(Al2O3)0.553(Na2O)0.202(WO3)0.246 glass by ML-r2SCAN with HSE06's shift (remark: a learned potential made the glass; this method failed a lab check) -> predicted E_Tauc 4.63 eV
Li4Be3(PO4)3Br in P-43n, neutral O vacancy, O-rich by ML-HSE06 hybrid DFT -> formation enthalpy 5.23 eV